Estimated by a model fitted to DFT

Calculations on a potassium–fluorine defect pair (K<sub>i</sub>–F<sub>O</sub>) in baddeleyite-type HfO<sub>2</sub> with ML-predicted hybrid DFT (HSE06) yield a binding energy E<sub>b</sub> (Fermi level in the middle of the gap, positive means attraction) of -0.14 eV.